Estimated by a model fitted to DFT

At the ML-estimated HSE06 hybrid DFT level, Al on Si's site next to Zr on C's site in 4H-SiC (space group P63mc) shows a complex binding energy (isolated defects minus complex) for neutral pair from neutral constituents of 1.96 eV.

At the estimated HSE06 hybrid DFT level, interstitial O adjacent to substitutional Cd on the Hf site in hafnia (space group No. 29) (remark: shallow levels aren't counted) shows a trap level E_t − E_v (-2/-4) of 2.64 eV.